ML estimates for materials that may not exist:

Calculations on PbSiO<sub>4</sub> (I-4, #82) with ML-HSE06 yield an estimated minimum direct energy gap of 3.8 eV.
With ML-r2SCAN+rVV10, we obtain for Pb<sub>28</sub>H<sub>34</sub>N<sub>4</sub>O<sub>4</sub> (P-1, #2) an estimated minimum direct energy gap of 1.3 eV.
With ML-r2SCAN+U, we obtain for MgGa2VO6 (P1) an estimated minimum direct energy gap of 1.5 eV.
With ML-r2SCAN+rVV10, we obtain for BiGa<sub>3</sub>P<sub>4</sub> (P6<sub>3</sub>mc, #186) an estimated minimum direct energy gap of 0.8 eV.
Calculations on Mn<sub>9</sub>MoPb<sub>4</sub>Br<sub>30</sub> (Cm, #8) with ML-r2SCAN+U+rVV10 yield an estimated minimum direct energy gap of 2.1 eV.
With ML-HSE06, we obtain for LaBiGe<sub>2</sub>O<sub>7</sub> (P2<sub>1</sub>/c, #14) an estimated minimum direct energy gap of 4.8 eV.
Calculations on LaCu<sub>2</sub>InO<sub>2</sub>Se<sub>2</sub> (P4mm, #99) with ML-r2SCAN yield an estimated minimum direct energy gap of 0.4 eV.
Calculations on nickel tungstate (Cmcm, #63) with ML-HSE06 yield an estimated minimum direct energy gap of 5.1 eV.
With ML-r2SCAN+U+rVV10, we obtain for CsTlCaCl<sub>4</sub> (P2<sub>1</sub>/m, #11) an estimated minimum direct energy gap of 4.7 eV.
Calculations on Mg8V5O16 (C2/m) with ML-r2SCAN+U yield an estimated minimum direct energy gap of 0.6 eV.
Calculations on Cs<sub>3</sub>YLa<sub>2</sub>Te<sub>6</sub> (C2/m, #12) with ML-r2SCAN+rVV10 yield an estimated minimum direct energy gap of 2.2 eV.
With ML-r2SCANh, we obtain for Zr<sub>3</sub>Zn<sub>3</sub>(SeO<sub>6</sub>)(PO<sub>4</sub>)<sub>2</sub> (P321, #150) an estimated minimum direct energy gap of 5.0 eV.